# Values estimated by a neural network for known or invented materials (not simulated directly)

Task: estimate the ML-r2SCAN+rVV10 result for the (110) face of Na4Zn3Se5 (sodium zinc selenide) (Pnma) (from the bulk band edges).
Answer: ionization energy 4.96 eV

Task: estimate the ML-r2SCAN result for the (010) intermetallic Sc8CoSn2 surface (Immm).
Answer: adsorption energy of OH by r2SCAN -2.99 eV

Task: estimate the ML-HSE06 result for a vacant Ti site (VTi) in Be2TiO4 (beryllium titanium oxide) (P4_322) (remark: further charges may be stable).
Answer: transition level above valence band (+1/0) 1.28 eV

Task: estimate the ML-HSE06 result for a Mn dopant on a Cu site (MnCu) in orthorhombic Cu2ZnSiS4 (remark: further charges may be stable).
Answer: transition level above valence band (+1/0) 2.19 eV

Q: What does ML-HSE06 give for the (010) surface of SnO2 (Pna21) (from the bulk band edges)?
A: The ionization energy is 9.51 eV.

Task: estimate the ML-r2SCAN result for Sr2MgNi4Si3 (strontium magnesium nickel silicide) (P-4m2).
Answer: plasma frequency 4.23 eV

Q: What does ML-r2SCAN give for K2SrTa2O7 (I4/mmm)?
A: The formation energy is -3.02 eV per atom.

Q: What does ML-r2SCAN give for amorphous 91.3TiO2·8.7Y2O3 (remark: a learned potential made the glass)?
A: The static dielectric constant is 29.7.

Q: What does ML-r2SCAN give for the (01-1) surface of Ti7Re(CO3)16 (P-1) (from the bulk band edges)?
A: The ionization energy is 6.60 eV.

Q: What does ML-r2SCAN and r2SCAN+rVV10 give for AgMg2GaTe4 (silver magnesium gallium telluride) (I-42m)?
A: The static dielectric constant is 8.9.

Q: What does ML-r2SCAN+rVV10 with HSE06 band edges give for Cd(0001) on Al2O3(0001) (corundum structure)?
A: The electron barrier is 4.86 eV.

Q: What does ML-r2SCAN give for double perovskite NaCa2IO6?
A: The electronic permittivity is 3.18.